Read every value below as a machine-learned estimate of what the stated method would give, not as a calculation or measurement. Some random noise has been added.

Here the neutral complex binding energy for Ge on a host lattice site next to substitutional Sc on the Si site in silicon is given by ML-HSE06 as -0.1 eV.
For the association energy (energy released on pairing, with all species neutral) for a pair of adjacent defects in zinc-blende BAs comprising interstitial Cr and interstitial Sc, the ML-HSE06 value is 1.36 eV.
The trapping energy (energy released when the neutral cluster binds one more neutral interstitial) for the Zn interstitial attached to a vacant site bordered by two Te in substitutional positions in Si, according to ML-HSE06, is about 3.75 eV.
The table lists the ML-HSE06 pairing energy (isolated neutral defects minus neutral pair, positive if bound) for a pair of adjacent defects in ZnTe (F-43m) comprising H substituting for Te and Ta at an interstitial site as about 2.0 eV.
The ML-r2SCAN solute segregation energy (energy with the dopant at its preferred interface site less that with it in the semiconductor) for an extra C atom between lattice sites at the amorphous Y2O3/SiGe(001) interface (remark: an idealized interface; a learned potential made the glass) is about -2.2 eV.
At the ML-r2SCAN level, the segregation energy (best interface site versus semiconductor bulk, negative values favour pile-up) for the Zr interstitial in the interfacial region of ZrGe/SiGe(110) (remark: an idealized interface) is -1.36 eV.
Q: What is the ML-HSE06 pair dissociation energy (energy needed to split the neutral pair into isolated neutral defects) for a pair of adjacent defects in silicon comprising Mg substituting for Si and a substitutional Ge atom? A: 0.4 eV.
In ML-HSE06, the complex binding energy (sum of the two neutral formation energies minus that of the neutral pair) associated with an extra Mn atom between lattice sites paired with an extra C atom between lattice sites at nearest-neighbour distance in tetragonal SrTiO3 is 4.21 eV.
For the neutral-pair binding energy for interstitial F directly beside the H-on-Si substitution in SiGe, ordered as zinc blende (the real alloy is random), the ML-HSE06 value is 1.58 eV.
The entry for a pair of adjacent defects in Al2O3 (R-3c) comprising the P-on-O substitution and substitutional Fe on the Al site records the ML-HSE06 defect binding energy (pair and separate parts all uncharged, positive means bound) as 1.96 eV.
The complex binding energy (sum of the two neutral formation energies minus that of the neutral pair) obtained with ML-HSE06 for one Be atom in place of a host Ga atom with a single Cr atom replacing Ga as its nearest neighbour in Ga2O3 is 1.6 eV.
